Compound & Symmetry & Theory & Effective hole mass along the crystallographic c axis [m0] \\
\hline
Ca3S8Sn2Sr & C2/m & ML-r²SCAN+rVV10 & 1.51 \\
SnMnCl4 & I41/amd & ML-r²SCAN+U+rVV10 & 2.29 \\
F7HfRb3 & P4/mbm & ML-r²SCAN+U & 14.2 \\
Cl2HgNa2O2Sr & P3m1 & ML-r²SCAN+rVV10 & 15.9 \\
lutetium(III) hydroxide (Lu(OH)3) & P63/m & ML-DFT (r2SCAN) & 0.64 \\
Br4I3TlZr & C2221 & ML-r²SCAN+rVV10 & 1.54 \\
C6H5RhOS & Cmm2 & ML-r²SCAN+rVV10 & 2.40 \\
Br5Cs2INb & I4mm & ML-r²SCAN+rVV10 & 5.8 \\
Dy3GdLa7O22 & P-1 & ML-DFT (r2SCAN) & 4.4 \\
Ag4DyO6S2Y3 & R-3m & ML-r²SCAN+rVV10 & 3.6 \\
CrGaO6W & Pbam & ML-r²SCAN+U & 12.0 \\
BaMnO8Rb2V2 & P-3 & ML-r²SCAN+U & 11.2 \\